Values estimated by a neural network for materials that may not exist:

crystal	space group	functional	resistivity × MFP along the best axis [×10⁻¹⁶ Ω m²]
Mo3Mg3Ir2	R32, No. 155	ML-r2SCAN	17
Y6PtSe4	Cmcm	ML-r2SCAN	22
Zr5Zn6O6	Pbcn, No. 60	ML-r2SCAN	20
Ca9La6Al5Ag15	C2/m, No. 12	ML-r2SCAN	21
Cu4IrSb	I4/mcm, No. 140	ML-r2SCAN	13
Ba6MgGa	I4/mmm, No. 139	ML-r2SCAN	36
MgNi3Cu2	R3m, No. 160	ML-r2SCAN	9
Au5SiSb	P4/mmm, No. 123	ML-r2SCAN	14
MgMn6GaGe5	Cm, No. 8	ML-r2SCAN	24
Pd8GaAs2	Immm	ML-r2SCAN	14
SrYRhSn2	P4/nmm, No. 129	ML-r2SCAN	17
Y4Pd2Zn5	P2/m, No. 10	ML-r2SCAN	12
La3Ca2Au3	Cmcm, No. 63	ML-r2SCAN	21
SrRu2Nb2O6	P4/mmm, No. 123	ML-r2SCAN	16
BaPt2Al	Ima2, No. 46	ML-r2SCAN	16
Cr16In9Rh3	I4/mmm, No. 139	ML-r2SCAN	26
Y8As3P3S	R-3m, No. 166	ML-r2SCAN	27
CaZrRh	P4/nmm, No. 129	ML-r2SCAN	14
Ni2SiTe4	P-3m1, No. 164	ML-r2SCAN+rVV10	18
GeBi3	Pmmn, No. 59	ML-r2SCAN+rVV10	11
CoRu3Al6	P3m1, No. 156	ML-r2SCAN	15
Ba3Co2Ni7	R-3m, No. 166	ML-r2SCAN	19
LaYAu2Ga2	P-3m1	ML-r2SCAN	18
VMn2	P-3m1	ML-r2SCAN	12